Estimates, from a fitted model

Columns: ML-estimated polycrystalline bulk modulus [GPa]; ML-estimated Debye temperature [K]; ML-estimated highest Raman-active frequency [meV]
Er2Ni1.6732Co0.1068In: 90 253 28.1
BaY2BrF7: 65 310 61.6
Ba6Sr6Ni3W5O30: 130 381 105
P2ClF17: 9 184 149
Al0.14Ga0.86PO4: 40 418 149
Cu(NCO)2: 16 260 291
Zr3NbAs8: 130 395 35.2
Ni3Au: 180 317 32.2
Cs3NbS4: 17 142 55.3
Sc1.16Zr0.3F2.84: 77 441 68.0
Te0.3Ga0.63Sb1.37: 41 224 27.5
Fe3V2S8: 50 307 53.4
LaSiGa: 80 419 45.3
CuMg3: 48 372 36.1
Nb2Cu2O7: 90 396 111
Ba3CoNbO7: 110 343 92.5
PbBr1.8H0.2: 21 114 55.4
Ca3Cu36NSi9: 130 370 50.7
FeNiO2 (#166): 160 480 66.7
NaCr(CO3)2: 68 546 191
TbCu4FeO7: 130 381 81.4
Re0.2W0.8C: 410 631 87.5
Mn6Nb5P37: 140 622 63.3
MnPbO4: 170 402 87.2
RbHgCl3: 26 162 31.7
MnGaFePt: 160 255 27.6
Ni0.1Cu0.9: 150 354 32.5
Zn0.4Ni1.6Mo3N: 280 417 73.7
ScSb0.98Pt0.02: 64 293 26.4
CaCu2In2: 65 232 25.3
Li2MoS3: 59 406 57.9
AlN2: 270 1191 126